Estimated by a model fitted to DFT

Task: estimate the ML-estimated HSE06 result for the In_Ti substitutional defect adjacent to a single Ti vacancy in anatase (TiO2).
Answer: Fermi-level-dependent binding energy at mid-gap 0.27 eV

Q: What does ML-HSE06 give for a manganese atom at an interstitial site beside sodium replacing a zirconium atom in zircon, ZrSiO4?
A: The binding energy of the +1 complex is 3.69 eV.

Q: What does ML-HSE06 give for K in place of one Y atom next to substitutional Zr on the Y sublattice in cubic Y2O3 [Ia-3]?
A: The binding energy of the -1 complex is 0.76 eV.

Q: What does ML-HSE06 give for Ga on the Hf site paired with a Cr interstitial in HfZrO4 [Pc] (an ordered alloy) (remark: shallow levels aren't counted)?
A: The -3/-4 level relative to the VBM is 5.56 eV.

Task: estimate the estimated HSE06 result for a nearest-neighbor pair of a Mn atom at an interstitial site and an As atom occupying a N site in beta-Si3N4 (remark: shallow levels aren't counted).
Answer: charge transition level (+1/0) below the conduction band minimum 2.49 eV

Task: estimate the surrogate HSE06 result for substitutional Na on the Hf sublattice paired with a W atom occupying a Hf site in monoclinic HfO2 (remark: shallow levels aren't counted).
Answer: -3/-4 thermodynamic level (from VBM) 5.67 eV

Task: estimate the surrogate HSE06 result for As on Zr's site next to Ga on Zr's site in monoclinic ZrO2.
Answer: binding energy (positive if they attract) (As_Zr(-3) + Ga_Zr(-1) → As_Zr–Ga_Zr(-4)) -0.08 eV

Task: estimate the surrogate HSE06 result for Cl substituting for O paired with Sr at a La site in hexagonal La2O3 (remark: shallow levels aren't counted).
Answer: transition level below conduction band (0/-1) 0.26 eV

Task: estimate the ML-HSE06 result for the first-neighbour pair formed by Be on the W sublattice and one Ti atom in place of a host W atom in 2H-WSe2 [P63/mmc].
Answer: stabilization energy of the pair in Be_W(0) + Ti_W(0) → Be_W–Ti_W(0) 0.59 eV

Q: What does ML-HSE06 give for the first-neighbour pair formed by Pd on the Si sublattice and Sn occupying one Si site in Si-I (remark: shallow levels aren't counted)?
A: The transition level above valence band (0/-1) is 0.97 eV.

Task: estimate the ML-predicted HSE06 result for N on the O sublattice as a nearest neighbour of Si occupying one La site in rhombohedral LaAlO3 (remark: shallow levels aren't counted).
Answer: transition level above valence band (+5/+4) 0.46 eV

Task: estimate the estimated HSE06 result for the Ga_O-Ta_Sn complex in tetragonal SnO.
Answer: binding energy of the +2 complex 0.17 eV

Task: estimate the surrogate HSE06 result for one Zr atom in place of a host In atom next to the B-on-In substitution in bixbyite In2O3.
Answer: binding energy (positive if they attract) (B_In(+1) + Zr_In(+1) → B_In–Zr_In(+2)) -0.03 eV

Task: estimate the ML-estimated HSE06 result for B substituting for C in the first coordination shell of the Au-on-Si substitution in 3C-SiC (remark: shallow levels aren't counted).
Answer: position of the +1/0 level above the VBM 0.17 eV

Task: estimate the ML-predicted HSE06 result for a complex of one Zn atom in place of a host Ge atom and one La atom in place of a host Ge atom at nearest-neighbour separation in diamond-cubic Ge.
Answer: binding energy for all-neutral constituents 1.57 eV

Task: estimate the estimated HSE06 result for the B_Ge-K_i complex in SiGe, ordered as zinc blende (the real alloy is random).
Answer: binding energy (positive if they attract) (Fermi level at mid-gap) 0.32 eV